ML-r2SCAN+rVV10 with HSE06 band edges gives Zr(0001) on La-ended La2SiO5(010) (X1 oxyorthosilicate structure) a Schottky barrier Φn of 1.55 eV.
ML-r2SCAN+rVV10 with HSE06 band edges gives Cu(001) on Li2O(111) (antifluorite structure) a Schottky barrier Φn of 4.61 eV.
ML-r2SCAN+rVV10 with HSE06 band edges gives a W(110) coating on CaZrO3(001) a Schottky barrier Φn of 1.39 eV.
ML-r2SCAN+rVV10 with HSE06 band edges gives a Ni(001) coating on LaScO3(100) a Schottky barrier Φn of 2.27 eV.
ML-r2SCAN+rVV10 with HSE06 band edges predicts that Cr(110) on KBr(110) (rock salt structure) has a Schottky barrier Φn of 1.34 eV.
ML-r2SCAN+rVV10 with HSE06 band edges gives a Cu(111) coating on LiYF4(101) a Schottky barrier Φn of 4.34 eV.
ML-r2SCAN+rVV10 with HSE06 band edges predicts that Rh(111) on PbWO4(101) (scheelite structure) has a Schottky barrier Φn of 2.17 eV.
ML-r2SCAN+rVV10 with HSE06 band edges predicts that a Zn(0001) coating on CaF2(111) has a Schottky barrier Φn of 3.68 eV.
ML-r2SCAN+rVV10 with HSE06 band edges predicts that a TiN(001) coating on Sc2Si2O7(111) has a Schottky barrier Φn of 1.38 eV.
ML-r2SCAN+rVV10 with HSE06 band edges gives a Mo(110) coating on MgWO4(010) a Schottky barrier Φn of 0.50 eV.
ML-r2SCAN+rVV10 with HSE06 band edges gives a Ti(0001) coating on polar orthorhombic hafnia-structured ZrO2(210) a Schottky barrier Φn of 1.04 eV.
ML-r2SCAN+rVV10 with HSE06 band edges predicts that Ag(111) on LiYF4(112) (scheelite structure) has a Schottky barrier Φn of 4.11 eV.